Machine-learning estimates, not calculations

Calculations on a CuCl(110)/P(010) junction with estimated r2SCAN+rVV10 yield a work of separation of 0.56 J/m².
With estimated r2SCAN+rVV10, we obtain for P-31c Ti3O(10-10) on Pbcn Mo2C(010) a work of separation of 5.98 J/m².